Mg2ZnIn3Ag3Se9 (C2)
functional: ML-HSE06
predicted bandgap energy: 1.55 eV